Machine-learned estimates follow: all values approximate what the named method would give, and none is a calculation or measurement. Some random noise has been added.

The binding energy for neutral pair from neutral constituents (energy cost of separating the pair) that ML-estimated HSE06 hybrid DFT assigns to Pt(Ge)-C(Ge) in α-germanium is 0.2 eV.
Within the ML-estimated HSE06 hybrid DFT approximation, the total binding energy for the In2Se2V cluster in diamond cubic silicon (Fd-3m) (remark: all defects neutral) takes the value 8.0 eV.
With the ML-estimated HSE06 hybrid DFT functional, the capture energy (drop in energy on adding one neutral interstitial to the neutral cluster) for a vacant site bordered by two As in substitutional positions in Ge with one vanadium atom in an interstitial position attached works out to 3.4 eV.
System: a substitutional Al impurity neighboring a substitutional In impurity in silicon-I; functional: ML-estimated HSE06 hybrid DFT; E_b (positive = bound) for neutral pair from neutral constituents: 0.11 eV.
For reference, the ML-estimated HSE06 hybrid DFT incremental binding energy (separate cluster and interstitial minus the combined complex, all neutral) for the defect in Si made by adding one Mo atom in an interstitial position to a monovacancy with four P substituted in its first shell is 2.1 eV.
For the Br–S complex (Br_Ge–Sᵢ) in diamond-cubic germanium, the pairing energy (isolated defects minus complex) for neutral pair from neutral constituents at the ML-estimated HSE06 hybrid DFT level of theory is about 2.5 eV.
The ML-estimated HSE06 hybrid DFT number for the cumulative binding energy of the vacancy-centred SbCV cluster in diamond-cubic Ge (Fd-3m) (remark: all defects neutral) is 1.4 eV.
ML-estimated HSE06 hybrid DFT puts the binding energy of the added interstitial for diamond-cubic germanium containing an extra Al atom between lattice sites attached to a vacant site bordered by three P in substitutional positions (remark: all defects neutral) at 4.7 eV.
For the binding energy (positive if they attract) (between neutral defects) of the (Vac_Ge–Cr_Ge) defect complex in zinc blende Si0.5Ge0.5 (an ordered alloy), ML-estimated HSE06 hybrid DFT yields about 1.8 eV.
For a system consisting of vanadium substituting for silicon adjacent to gallium substituting for silicon in zincblende SiGe (modeled as an ordered alloy), the ML-estimated HSE06 hybrid DFT association energy (neutral pair from neutral constituents, positive = bound) is 1.43 eV.
Result for Br on Ge's site next to Ga on Ge's site in diamond-cubic Ge (Fd-3m), ML-estimated HSE06 hybrid DFT level, association energy (neutral pair from neutral constituents, positive = bound): 1.61 eV.
Q: What is the ML-estimated HSE06 hybrid DFT neutral-interstitial binding energy for Ge containing the Fe interstitial attached to a cluster of three P substituted next to a vacancy? A: 3.8 eV.
The capture energy (drop in energy on adding one neutral interstitial to the neutral cluster) that ML-estimated HSE06 hybrid DFT assigns to the vacancy-centred TeV cluster in Si after capturing a single Li interstitial is 1.7 eV.
